CaHfO₃/Sr₀.₅Pb₀.₅SnO₃ interface (substrate: KTaO₃(001)) / an ML model of a dielectric-dependent hybrid + spin-orbit coupling (remark: this method failed a lab check) / valence band offset of CaHfO₃ with respect to Sr₀.₅Pb₀.₅SnO₃: -0.9 eV
β-Ga₂O₃/β-Al₀.₇₅In₀.₅Ga₀.₇₅O₃ interface (substrate: β-Al₀.₂₅Ga₁.₇₅O₃(010)) / an ML model of a dielectric-dependent hybrid + spin-orbit coupling (remark: this method failed a lab check) / valence band offset of β-Ga₂O₃ with respect to β-Al₀.₇₅In₀.₅Ga₀.₇₅O₃: -0.1 eV
β-Al₀.₇₅Ga₁.₂₅O₃/β-Al₁.₂₅In₀.₅Ga₀.₂₅O₃ interface (substrate: β-AlIn₀.₂₅Ga₀.₇₅O₃(001)) / an ML model of a dielectric-dependent hybrid + spin-orbit coupling (remark: this method failed a lab check) / valence band offset of β-Al₀.₇₅Ga₁.₂₅O₃ with respect to β-Al₁.₂₅In₀.₅Ga₀.₂₅O₃: 0.0 eV
β-Al₁.₅Ga₀.₅O₃/β-In₀.₅Ga₁.₅O₃ interface (substrate: β-AlGaO₃(−201)) / an ML model of a dielectric-dependent hybrid + spin-orbit coupling (remark: this method failed a lab check) / valence band offset of β-Al₁.₅Ga₀.₅O₃ with respect to β-In₀.₅Ga₁.₅O₃: -0.8 eV